CaBi2O4 (C2/m, No. 12), point defect Li_Ca, in the growth limit that most favours this defect
functional: ML-r2SCAN with HSE06 band edges
remark: further charges may be stable
formation energy (E_F = E_g/2): 0.65 eV

CdZn2S3 (Imm2, No. 44), point defect Se_S, in the growth limit that most favours this defect
functional: ML-r2SCAN with HSE06 band edges
remark: further charges may be stable
formation energy (E_F = E_g/2): 0.07 eV

MgCdAlTi2N5 (P21, No. 4), point defect V_Cd
functional: an ML model of the study of a defect (r2SCAN, against HSE06's band edges, with one trapped carrier's self-interaction removed)
remark: further charges may be stable
E_form (mid-gap Fermi level, growth conditions favoring the defect): 3.71 eV

Al5SiAgSnS11 (P21/c), Ag on Al's site, in the growth that favours it most
functional: ML-r2SCAN with HSE06 band edges
remark: further charges may be stable
formation energy (E_F = E_g/2): 0.73 eV

YV3O9 (P21/m, No. 11), point defect Y_i, in the growth limit that most favours this defect
functional: ML-r2SCAN with HSE06 band edges
remark: further charges may be stable
formation energy (E_F = E_g/2): 1.74 eV

Ag2HgSiSe4 (Pmn21), N on Se's site, in the growth that favours it most
functional: ML-r2SCAN with HSE06 band edges
remark: further charges may be stable
formation energy (E_F = E_g/2): 3.02 eV

ZrScInO5 (Cmcm), Fe on Zr's site, in the growth that favours it most
functional: ML-r2SCAN with HSE06 band edges
remark: further charges may be stable
formation energy (E_F = E_g/2): 1.19 eV

MgGa2GeN4 (I-42m, No. 121), point defect H_i
functional: an ML model of the study of a defect (r2SCAN, against HSE06's band edges)
remark: further charges may be stable
E_form (mid-gap Fermi level, growth conditions favoring the defect): 1.27 eV